SrGeO$_{3}$/PbTiO$_{3}$ heterojunction (substrate: PbTiO$_{3}$(001)) | an ML model of a dielectric-dependent hybrid + spin-orbit coupling (remark: this method failed a lab check) | hole barrier from the first layer into the second: -1.00 eV
Ca$_{0.5}$Pb$_{0.5}$Zr$_{0.5}$Hf$_{0.5}$O$_{3}$/PbZr$_{0.25}$Ge$_{0.75}$O$_{3}$ heterojunction (substrate: KNbO$_{3}$(001)) | an ML model of a dielectric-dependent hybrid + spin-orbit coupling (remark: this method failed a lab check) | hole barrier from the first layer into the second: 0.26 eV
NaNbO3/PbGeO3 on LaAl0.75Y0.25O3(001) | an ML model of a dielectric-dependent hybrid + spin-orbit coupling (remark: this method failed a lab check) | hole barrier from the first layer into the second: -1.08 eV
NaTa$_{0.25}$Sb$_{0.75}$O$_{3}$/PbTi$_{0.5}$Ge$_{0.5}$O$_{3}$ heterojunction (substrate: Ba$_{0.5}$Pb$_{0.5}$TiO$_{3}$(001)) | an ML model of a dielectric-dependent hybrid + spin-orbit coupling (remark: this method failed a lab check) | hole barrier from the first layer into the second: -1.57 eV
β-Ga2O3/β-Al1.25Ga0.75O3 on β-Ga2O3(001) | an ML model of a dielectric-dependent hybrid + spin-orbit coupling (remark: this method failed a lab check) | hole barrier from the first layer into the second: 0.19 eV
β-(In$_{0.25}$Ga$_{0.75}$)$_{2}$O$_{3}$/β-(In$_{0.125}$Ga$_{0.875}$)$_{2}$O$_{3}$ heterojunction (substrate: β-Al$_{0.5}$Ga$_{1.5}$O$_{3}$(010)) | an ML model of a dielectric-dependent hybrid + spin-orbit coupling (remark: this method failed a lab check) | hole barrier from the first layer into the second: 0.09 eV
SrSn$_{0.75}$Ti$_{0.25}$O$_{3}$/CaSnO$_{3}$ heterojunction (substrate: LaAl$_{0.75}$Sc$_{0.25}$O$_{3}$(001)) | an ML model of a dielectric-dependent hybrid + spin-orbit coupling (remark: this method failed a lab check) | hole barrier from the first layer into the second: 0.32 eV
KNbO$_{3}$/La$_{0.5}$Y$_{0.5}$Al$_{0.75}$Lu$_{0.25}$O$_{3}$ heterojunction (substrate: CaZrO$_{3}$(001)) | an ML model of a dielectric-dependent hybrid + spin-orbit coupling (remark: this method failed a lab check) | hole barrier from the first layer into the second: 0.07 eV
junction between SrZrO3 and BiAl0.5Y0.5O3, (001) orientation, at the in-plane lattice constant of NaTaO3 | an ML model of a dielectric-dependent hybrid + spin-orbit coupling (remark: this method failed a lab check) | hole barrier from the first layer into the second: -0.98 eV
La$_{0.5}$Bi$_{0.5}$InO$_{3}$/SrTiO$_{3}$ heterojunction (substrate: Ba$_{0.5}$Pb$_{0.5}$SnO$_{3}$(001)) | an ML model of a dielectric-dependent hybrid + spin-orbit coupling (remark: this method failed a lab check) | hole barrier from the first layer into the second: 0.20 eV
β-(In$_{0.125}$Ga$_{0.875}$)$_{2}$O$_{3}$/β-Al$_{1.25}$In$_{0.5}$Ga$_{0.25}$O$_{3}$ heterojunction (substrate: β-Al$_{0.75}$In$_{0.5}$Ga$_{0.75}$O$_{3}$(010)) | an ML model of a dielectric-dependent hybrid + spin-orbit coupling (remark: this method failed a lab check) | hole barrier from the first layer into the second: 0.13 eV
SrHf$_{0.5}$Ti$_{0.5}$O$_{3}$/K$_{0.5}$Na$_{0.5}$TaO$_{3}$ heterojunction (substrate: NdGaO$_{3}$(001)) | an ML model of a dielectric-dependent hybrid + spin-orbit coupling (remark: this method failed a lab check) | hole barrier from the first layer into the second: 0.11 eV
CaSnO$_{3}$/SrHfO$_{3}$ heterojunction (substrate: SrTiO$_{3}$(001)) | an ML model of a dielectric-dependent hybrid + spin-orbit coupling (remark: this method failed a lab check) | hole barrier from the first layer into the second: -0.36 eV
PbHfO$_{3}$/PbHf$_{0.75}$Ti$_{0.25}$O$_{3}$ heterojunction (substrate: BaZr$_{0.5}$Sn$_{0.5}$O$_{3}$(001)) | an ML model of a dielectric-dependent hybrid + spin-orbit coupling (remark: this method failed a lab check) | hole barrier from the first layer into the second: -0.02 eV
β-Al1.25Ga0.75O3/β-Al0.5In0.25Ga1.25O3 on β-Ga2O3(−201) | an ML model of a dielectric-dependent hybrid + spin-orbit coupling (remark: this method failed a lab check) | hole barrier from the first layer into the second: -0.42 eV
KTa0.25Nb0.75O3/BiAl0.5Lu0.5O3 on BiScO3(001) | an ML model of a dielectric-dependent hybrid + spin-orbit coupling (remark: this method failed a lab check) | hole barrier from the first layer into the second: -0.37 eV
β-AlIn$_{0.25}$Ga$_{0.75}$O$_{3}$/β-Ga$_{2}$O$_{3}$ heterojunction (substrate: β-AlGaO$_{3}$(−201)) | an ML model of a dielectric-dependent hybrid + spin-orbit coupling (remark: this method failed a lab check) | hole barrier from the first layer into the second: -0.01 eV
PbZr0.75Hf0.25O3/K0.5Ag0.5NbO3 on BaSnO3(001) | an ML model of a dielectric-dependent hybrid + spin-orbit coupling (remark: this method failed a lab check) | hole barrier from the first layer into the second: 0.38 eV
PbHfO$_{3}$/BaTiO$_{3}$ heterojunction (substrate: Ca$_{0.5}$Pb$_{0.5}$Zr$_{0.5}$Ge$_{0.5}$O$_{3}$(001)) | an ML model of a dielectric-dependent hybrid + spin-orbit coupling (remark: this method failed a lab check) | hole barrier from the first layer into the second: 0.59 eV
NaNbO$_{3}$/Ba$_{0.5}$Ca$_{0.5}$TiO$_{3}$ heterojunction (substrate: SrTiO$_{3}$(001)) | an ML model of a dielectric-dependent hybrid + spin-orbit coupling (remark: this method failed a lab check) | hole barrier from the first layer into the second: -0.36 eV
β-(Al$_{0.625}$Ga$_{0.375}$)$_{2}$O$_{3}$/β-(Al$_{0.375}$Ga$_{0.625}$)$_{2}$O$_{3}$ heterojunction (substrate: β-Al$_{0.25}$In$_{0.5}$Ga$_{1.25}$O$_{3}$(010)) | an ML model of a dielectric-dependent hybrid + spin-orbit coupling (remark: this method failed a lab check) | hole barrier from the first layer into the second: -0.09 eV
β-(Al$_{0.375}$Ga$_{0.625}$)$_{2}$O$_{3}$/β-Al$_{0.75}$In$_{0.5}$Ga$_{0.75}$O$_{3}$ heterojunction (substrate: β-In$_{2}$O$_{3}$(−201)) | an ML model of a dielectric-dependent hybrid + spin-orbit coupling (remark: this method failed a lab check) | hole barrier from the first layer into the second: -0.11 eV
β-Al$_{0.75}$In$_{0.25}$GaO$_{3}$/β-AlGaO$_{3}$ heterojunction (substrate: β-Al$_{1.25}$In$_{0.25}$Ga$_{0.5}$O$_{3}$(001)) | an ML model of a dielectric-dependent hybrid + spin-orbit coupling (remark: this method failed a lab check) | hole barrier from the first layer into the second: 0.11 eV
YGa$_{0.25}$Lu$_{0.75}$O$_{3}$/AgNbO$_{3}$ heterojunction (substrate: YGa$_{0.25}$Lu$_{0.75}$O$_{3}$(001)) | an ML model of a dielectric-dependent hybrid + spin-orbit coupling (remark: this method failed a lab check) | hole barrier from the first layer into the second: -0.56 eV
β-AlIn$_{0.5}$Ga$_{0.5}$O$_{3}$/β-Al$_{0.5}$In$_{0.5}$GaO$_{3}$ heterojunction (substrate: β-Al$_{0.5}$In$_{0.25}$Ga$_{1.25}$O$_{3}$(−201)) | an ML model of a dielectric-dependent hybrid + spin-orbit coupling (remark: this method failed a lab check) | hole barrier from the first layer into the second: -0.19 eV
PbSnO3/CaTiO3 on LaScO3(001) | an ML model of a dielectric-dependent hybrid + spin-orbit coupling (remark: this method failed a lab check) | hole barrier from the first layer into the second: 0.37 eV
La$_{0.5}$Y$_{0.5}$Al$_{0.25}$Ga$_{0.75}$O$_{3}$/SrGeO$_{3}$ heterojunction (substrate: SrTiO$_{3}$(001)) | an ML model of a dielectric-dependent hybrid + spin-orbit coupling (remark: this method failed a lab check) | hole barrier from the first layer into the second: -0.18 eV
Ba$_{0.5}$Sr$_{0.5}$TiO$_{3}$/LaScO$_{3}$ heterojunction (substrate: La$_{0.5}$Y$_{0.5}$ScO$_{3}$(001)) | an ML model of a dielectric-dependent hybrid + spin-orbit coupling (remark: this method failed a lab check) | hole barrier from the first layer into the second: 0.38 eV
LaSc$_{0.5}$In$_{0.5}$O$_{3}$/K$_{0.5}$Na$_{0.5}$SbO$_{3}$ heterojunction (substrate: Ba$_{0.5}$Pb$_{0.5}$TiO$_{3}$(001)) | an ML model of a dielectric-dependent hybrid + spin-orbit coupling (remark: this method failed a lab check) | hole barrier from the first layer into the second: 0.56 eV
β-Al1.25Ga0.75O3/β-Al0.75Ga1.25O3 on β-AlGaO3(−201) | an ML model of a dielectric-dependent hybrid + spin-orbit coupling (remark: this method failed a lab check) | hole barrier from the first layer into the second: -0.18 eV
PbTiO$_{3}$/AgNbO$_{3}$ heterojunction (substrate: Sr$_{0.5}$Pb$_{0.5}$TiO$_{3}$(001)) | an ML model of a dielectric-dependent hybrid + spin-orbit coupling (remark: this method failed a lab check) | hole barrier from the first layer into the second: 0.25 eV
Ba0.5Sr0.5TiO3/KNb0.5Sb0.5O3 on Ba0.5Pb0.5SnO3(001) | an ML model of a dielectric-dependent hybrid + spin-orbit coupling (remark: this method failed a lab check) | hole barrier from the first layer into the second: 0.53 eV